1. Ni3Sb/AlGaN2(000-1): ML-r2SCAN with HSE06 band edges (remark: this method failed a lab check) Schottky barrier Φn 2.47 eV
2. (100)-oriented tetragonal BiZr4Sb surface [I4mm]: ML-DFT (PBEsol) γ_surf 1.40 J/m²
3. interface of AlInAs (Al content 93.75%) with ZnS0.3125Se0.5Te0.1875 grown on In0.1875Ga0.8125P(001): ML-HSE06 + SOC (remark: this method failed a lab check) CBO (ZnS0.3125Se0.5Te0.1875 − Al0.9375In0.0625As) 0.12 eV
4. HfScTe2PtRh [P3m1]: ML-r2SCAN+rVV10 bulk elastic modulus 114 GPa